Learned estimates of DFT results (not simulated directly)

ML-r2SCAN run on EuAl2FePdPt [P4mm, tetragonal] finished: estimated energy band gap = 0.00 eV